Output of a DFT surrogate for materials that may not exist (not calculations)

La on Ca's site in Ca2Ge7O16 (P-4b2) (in the growth that favours it most) was studied in ML-r2SCAN with HSE06 band edges (remark: further charges may be stable), where its formation energy with Fermi level in mid gap equals -0.77 eV. Within ML-r2SCAN+rVV10 with HSE06 band edges, gallium on the lanthanum site in BaLa2Ga2As4 (No. 2) (Δμ at the growth limit of lowest defect ΔH_f) (remark: further charges may be stable) is found to have a formation energy with Fermi level in mid gap of 1.48 eV. Within ML-r2SCAN with HSE06 band edges, Mo on Sb's site in KSbF6 (R-3) (in the growth that favours it most) (remark: further charges may be stable) is found to have a formation energy with Fermi level in mid gap of -0.35 eV. A nitrogen atom occupying a phosphorus lattice site in manganese tetraphosphide (MnP4) (No. 2) (Δμ at the growth limit of lowest defect ΔH_f) was studied in ML-r2SCAN with HSE06 band edges (remark: further charges may be stable), where its formation energy with Fermi level in mid gap equals 2.24 eV. Within ML-r2SCAN+rVV10 with HSE06 band edges, Bi on Te's site in KBiTe2 (R-3m) (in the growth that favours it most) (remark: further charges may be stable) is found to have a formation energy with Fermi level in mid gap of 0.94 eV. In on Pt's site in Y2Pt2S7 (Fd-3m) (in the growth that favours it most) was studied in ML-r2SCAN with HSE06 band edges (remark: further charges may be stable), where its formation energy with Fermi level in mid gap equals 0.76 eV. Within ML-r2SCAN with HSE06 band edges, oxygen on the selenium site in Sc4SeO5 (No. 12) (Δμ at the growth limit of lowest defect ΔH_f) (remark: further charges may be stable) is found to have a formation energy with Fermi level in mid gap of 1.53 eV. An interstitial hydrogen atom in Sm3Cu3Sb4 (No. 220) was studied in an ML model of the study of a defect (r2SCAN, against HSE06's band edges) (remark: further charges may be stable), where its defect's formation energy in mid-gap, under the growth that favours it equals 1.47 eV. Ca vacancy in CaCd2Se3 (Cc) (in the growth that favours it most) was studied in ML-r2SCAN+rVV10 with HSE06 band edges (remark: further charges may be stable), where its formation energy with Fermi level in mid gap equals 1.75 eV. S vacancy in CsCuSiTe2S (C2221) (in the growth that favours it most) was studied in ML-r2SCAN+rVV10 with HSE06 band edges (remark: further charges may be stable), where its formation energy with Fermi level in mid gap equals 1.48 eV. An astatine atom occupying an oxygen lattice site in hafnium tungstate (HfW2O8) (No. 198) (Δμ at the growth limit of lowest defect ΔH_f) was studied in ML-r2SCAN with HSE06 band edges (remark: further charges may be stable), where its formation energy with Fermi level in mid gap equals 1.08 eV. Hf vacancy in MgHfS3 (Pnma) (in the growth that favours it most) was studied in ML-r2SCAN with HSE06 band edges (remark: further charges may be stable), where its formation energy with Fermi level in mid gap equals 2.60 eV.